Surrogate-model predictions

## HfRu(111) [Pm3̄m]/LiGa(111) [Fd3̄m]
estimated r²SCAN+rVV10 results
separation work: 3.51 J/m^2